Surrogate-model predictions

According to surrogate r²SCAN+rVV10, a film of Ti5Si3 (10-10) [P63/mcm] on MgGeN2 (010) [Pna21] (remark: this method failed a lab check: work of separation) has a work of separation of 3.07 J/m².
At the surrogate r²SCAN+rVV10 level, a film of Nb3Se4 (10-10) [P63/m] on Hf3Si2 (110) [P4/mbm] shows a work of separation of 2.45 J/m².
At the surrogate r²SCAN+rVV10 level, P63/mmc Be(10-11) on P42/mnm IrO2(110) shows a work of separation of 3.63 J/m².
At the surrogate r²SCAN+rVV10 level, a film of Sr3BiN (110) [Pm-3m] on Bi2Sn2O7 (110) [Fd-3m] shows a work of separation of 1.26 J/m².
According to surrogate r²SCAN+rVV10, a film of Ti3AlC (100) [Pm-3m] on V2GaC (0001) [P63/mmc] has a work of separation of 4.61 J/m².
At the surrogate r²SCAN+rVV10 level, P63/mmc AlTi4N3(0001) on F-43m BN(111)B (remark: this method failed a lab check: work of separation) shows a work of separation of 3.82 J/m².
According to surrogate r²SCAN+rVV10, a film of TiH2 (101) [I4/mmm] on Ba2ZrO4 (001) [I4/mmm] (remark: this method failed a lab check: work of separation) has a work of separation of 0.71 J/m².
At the surrogate r²SCAN+rVV10 level, a film of Nb3B4 (001) [Immm] on SrSe (100) [Fm-3m] (remark: this method failed a lab check: work of separation) shows a work of separation of 1.12 J/m².
According to surrogate r²SCAN+rVV10, an Al3Sc (111)/PbO (001) (litharge structure) stack (remark: this method failed a lab check: a work of adhesion's change between two substrates) has a work of separation of 0.52 J/m².
At the surrogate r²SCAN+rVV10 level, a Ni (111)/HfN (001) (rock salt structure) stack (remark: this method has passed no lab check, and failed one on pairs that react) shows a work of separation of 3.67 J/m².
At the surrogate r²SCAN+rVV10 level, an Ir (001)/PbWO4 (101) (scheelite structure) stack (remark: this method failed a lab check: a work of adhesion's change between two substrates) shows a work of separation of 0.94 J/m².
At the surrogate r²SCAN+rVV10 level, a film of LaOF (100) [P4/nmm] on CdS (100) [F-43m] shows a work of separation of 1.02 J/m².
At the surrogate r²SCAN+rVV10 level, a film of Co2AlSi2 (01-11) [P-3m1] on ZnIn2Se4 (100) [I-4] (remark: this method failed a lab check: work of separation) shows a work of separation of 0.88 J/m².
At the surrogate r²SCAN+rVV10 level, a film of LaCuOS (102) [P4/nmm] on Ge3N4 (10-10) [P31c] shows a work of separation of 1.51 J/m².
At the surrogate r²SCAN+rVV10 level, a film of Mo2C (101) [Pbcn] on TaN (10-10) [P-62m] shows a work of separation of 4.86 J/m².
According to surrogate r²SCAN+rVV10, a film of Ba3SnO (100) [Pm-3m] on TiIr3 (100) [Pm-3m] has a work of separation of 2.73 J/m².
According to surrogate r²SCAN+rVV10, a film of La2BiO2 (101) [I4/mmm] on SrCaGe (001) [Pnma] (remark: this method failed a lab check: work of separation) has a work of separation of 1.27 J/m².
According to surrogate r²SCAN+rVV10, a film of ZrTe3 (001) [P21/m] on SrRuO3 (010) [Pnma] has a work of separation of 0.94 J/m².
At the surrogate r²SCAN+rVV10 level, a film of K3Sb (0001) [P63/mmc] on SiC (111)B [F-43m] shows a work of separation of 1.79 J/m².
At the surrogate r²SCAN+rVV10 level, a film of LiPd (10-10) [P-6m2] on MnF2 (110) [P42/mnm] (remark: this method failed a lab check: work of separation) shows a work of separation of 1.33 J/m².
According to surrogate r²SCAN+rVV10, a film of Er (0001) [P63/mmc] on CuScS2 (11-20) [P3m1] (remark: this method failed a lab check: work of separation) has a work of separation of 2.33 J/m².
At the surrogate r²SCAN+rVV10 level, a TiN (001)/BaF2 (111) (fluorite structure) stack (remark: this method failed a lab check: a work of adhesion's change between two substrates) shows a work of separation of 0.64 J/m².
According to surrogate r²SCAN+rVV10, a film of YAg (111) [Pm-3m] on ErMg (100) [Pm-3m] has a work of separation of 2.23 J/m².
According to surrogate r²SCAN+rVV10, a film of NbN (10-12) [P-6m2] on BaHfN2 (001) [P4/nmm] (remark: this method failed a lab check: work of separation) has a work of separation of 2.27 J/m².